Machine-learning estimates, not calculations

{"compound": "Pnma GdAlO3(110) on P-3m1 MgBe2N2(0001)", "method": "ML-predicted r2SCAN+rVV10", "work of separation [J/m²]": 1.28}
{"compound": "Mo3Si (110) on top of Ta3Al2C (100)", "method": "ML-predicted r2SCAN+rVV10", "work of separation [J/m²]": 5.22}
{"compound": "NbC (100) on top of NiSi2 (110)", "method": "ML-predicted r2SCAN+rVV10", "work of separation [J/m²]": 1.75}
{"compound": "LaMg3 (111) on top of CdTe (111)A", "method": "ML-predicted r2SCAN+rVV10", "remark": "this method failed a lab check: work of separation", "work of separation [J/m²]": 1.58}
{"compound": "I-4 Zr3Te(100) on Fm-3m Ca(110)", "method": "ML-predicted r2SCAN+rVV10", "work of separation [J/m²]": 1.64}
{"compound": "InGaSb2 (100) [zincblende (110)] on top of KLaO2 (0001)", "method": "ML-predicted r2SCAN+rVV10", "work of separation [J/m²]": 0.31}
{"compound": "Nb2C (0001)–V (110) interface", "method": "ML-predicted r2SCAN+rVV10", "remark": "this method has passed no lab check, and failed one on pairs that react", "work of separation [J/m²]": 5.2}
{"compound": "hexagonal CdS (10-10) on top of BaGeF6 (11-20)", "method": "ML-predicted r2SCAN+rVV10", "work of separation [J/m²]": 0.31}
{"compound": "BaPd (010) on top of K3Bi (0001)", "method": "ML-predicted r2SCAN+rVV10", "remark": "this method failed a lab check: work of separation", "work of separation [J/m²]": 0.39}
{"compound": "cubic La2O3 (110) on top of cubic GeTe (110)", "method": "ML-predicted r2SCAN+rVV10", "work of separation [J/m²]": 0.79}
{"compound": "HoRh (110) on top of rhombohedral Al2O3 (0001)", "method": "ML-predicted r2SCAN+rVV10", "remark": "this method failed a lab check: work of separation", "work of separation [J/m²]": 2.12}
{"compound": "Pt2Ge3 (100) on top of ZnV2O6 (001)", "method": "ML-predicted r2SCAN+rVV10", "remark": "this method failed a lab check: work of separation", "work of separation [J/m²]": 0.72}
{"compound": "I4/mcm Mo5Si3(101) on I4/mmm TiH2(101)", "method": "ML-predicted r2SCAN+rVV10", "work of separation [J/m²]": 2.92}
{"compound": "LaRh2 (100) on top of CoSi2 (110)", "method": "ML-predicted r2SCAN+rVV10", "work of separation [J/m²]": 3.77}
{"compound": "Pb (110) on top of Sr2SnS4 (010)", "method": "ML-predicted r2SCAN+rVV10", "remark": "this method failed a lab check: work of separation", "work of separation [J/m²]": 0.44}
{"compound": "CoPt (101) on top of La2BiO2 (103)", "method": "ML-predicted r2SCAN+rVV10", "work of separation [J/m²]": 1.8}
{"compound": "ScPt (111) on top of Fe3C (110)", "method": "ML-predicted r2SCAN+rVV10", "work of separation [J/m²]": 3.19}
{"compound": "FeNi (101) on top of InAs (111)A", "method": "ML-predicted r2SCAN+rVV10", "remark": "this method failed a lab check: work of separation", "work of separation [J/m²]": 2}
{"compound": "Na (111) on top of K3P (10-10)", "method": "ML-predicted r2SCAN+rVV10", "remark": "this method failed a lab check: work of separation", "work of separation [J/m²]": 0.42}
{"compound": "Pb(111) on ZrN(110) (rock salt structure)", "method": "ML-predicted r2SCAN+rVV10", "remark": "this method has passed no lab check, and failed one on pairs that react", "work of separation [J/m²]": 1.77}
{"compound": "Ni3Sn4 (20-1) on top of Mo3Si (110)", "method": "ML-predicted r2SCAN+rVV10", "work of separation [J/m²]": 3.88}
{"compound": "Cu (110) on top of Pt3Ge2 (100)", "method": "ML-predicted r2SCAN+rVV10", "work of separation [J/m²]": 3.66}
{"compound": "NiGe (210)–Li (110) interface", "method": "ML-predicted r2SCAN+rVV10", "remark": "this method has passed no lab check, and failed one on pairs that react", "work of separation [J/m²]": 2.11}
{"compound": "TaSb2 (001) on top of Hf3Ge2 (110)", "method": "ML-predicted r2SCAN+rVV10", "work of separation [J/m²]": 3.68}
{"compound": "W2B (101)–Cu (001) interface", "method": "ML-predicted r2SCAN+rVV10", "remark": "this method has passed no lab check, and failed one on pairs that react", "work of separation [J/m²]": 4.01}
{"compound": "Al (110) on top of Sr (10-11)", "method": "ML-predicted r2SCAN+rVV10", "work of separation [J/m²]": 1.68}
{"compound": "PdSb2 (111) on top of Ni3N (0001)", "method": "ML-predicted r2SCAN+rVV10", "work of separation [J/m²]": 2.81}
{"compound": "PdCoO2 (01-12) on top of SiO2 (100) [P41212]", "method": "ML-predicted r2SCAN+rVV10", "remark": "this method failed a lab check: work of separation", "work of separation [J/m²]": 1.89}
{"compound": "TiAl (110) on top of Co2Al9 (011)", "method": "ML-predicted r2SCAN+rVV10", "work of separation [J/m²]": 3.06}
{"compound": "Ti3SiC2 (0001) on top of TaRu (101)", "method": "ML-predicted r2SCAN+rVV10", "work of separation [J/m²]": 4.43}
{"compound": "Pm-3m TmMg(100) on I4/mmm TaNi2(001)", "method": "ML-predicted r2SCAN+rVV10", "work of separation [J/m²]": 3.74}
{"compound": "Lu (0001) on top of TaSb2 (10-1)", "method": "ML-predicted r2SCAN+rVV10", "work of separation [J/m²]": 2.45}